Hint: Re0.66Ru0.34 has an ML-estimated elastic constant C44 of 222 GPa.
Datasheet — RuSiO4
ML-estimated elastic constant c44 ........ 98 GPa